Throughout this document, values are a machine-learned model's estimates of what the named functional would produce, not calculations or measurements. Some random noise has been added.

Going by ML-predicted r2SCAN meta-GGA, the relaxed film-substrate work of separation for an interface holding 6.7 atoms/nm² of chlorine between Ag(111) and Sr2TiO4(001) (remark: not checked against measurements) should be about 0.6 J/m².
For reference, the ML-predicted r2SCAN+rVV10 relaxed work of adhesion for a film of Nb(110) on La2O3(0001) with nitrogen at an areal density of 11.8 nm^-2 at the interface (remark: this method failed a lab check: a work of adhesion's change between two substrates) is 1.5 J/m².
Within the ML-predicted r2SCAN meta-GGA approximation, the relaxed work of separation (cost per unit area of detaching the film, with the impurity on the more favourable face) for RuAl(110) in contact with β-silicon nitride-type Si3N4(10-10) across an interface containing nitrogen at an areal density of 9.1 nm^-2 (remark: not checked against measurements) takes the value 2.20 J/m².
The ML-predicted r2SCAN+rVV10 prediction for the work of separation of Y(0001) bonded to ε-TaN-type TaN(10-11) with 5.0e14 fluorine atoms per square centimetre in between (remark: this method has passed no lab check, and failed one on pairs that react) is 2.6 J/m².
The entry for the V(110)/Zr-terminated Zr2SnC(0001) interface with hydrogen at 0.12 monolayer coverage (remark: not checked against measurements) records the ML-predicted r2SCAN meta-GGA work of separation (relaxed separated slabs minus the joined interface, per unit area, with the impurity on its preferred side) as 3.5 J/m².
The ML-predicted r2SCAN+rVV10 data give the relaxed separation work (lower of the values for leaving the impurity on the film or on the substrate) for Ta(110) deposited over zirconium at a coverage of 1/2 ML on N-terminated Ta2N(-12-11) (remark: this method has passed no lab check, and failed one on pairs that react) as 3.0 J/m².
For reference, the ML-predicted r2SCAN meta-GGA work of separation after relaxation for Au(111) on AlF3(01-12) with 0.15 ML of hydrogen between them (remark: not checked against measurements) is 0.2 J/m².
Evaluating the interfacial work of separation (both surfaces relaxed, impurity retained by the one that binds it more strongly) for a film of Ta(110) on TiO2-terminated SrTiO3(001) with an amount of zirconium equivalent to 1 ML at the interface (remark: this method failed a lab check: a work of adhesion's change between two substrates) with ML-predicted r2SCAN+rVV10 gives 2.7 J/m².
